Surrogate-model predictions

We ran ML-r2SCAN+rVV10 on P4/mmm Sr2Nb5O9(001) on C2 Ni5Ge3(100) and found that its work of separation is 1.71 J/m2.

We ran ML-r2SCAN+rVV10 on cubic Ir(100) on top of hexagonal LaZn₅(112̄1) and found that its work of separation is 4.51 J/m2.

When fcc Al(111) on top of orthorhombic Ag₂SO₄(001) is calculated with ML-r2SCAN+rVV10 (remark: this method failed a lab check: work of separation), the work of separation is 1.59 J/m2.

We ran ML-r2SCAN+rVV10 on CsCl-type NdHg(110) on top of tetragonal FePt(001) and found that its work of separation is 3.32 J/m2.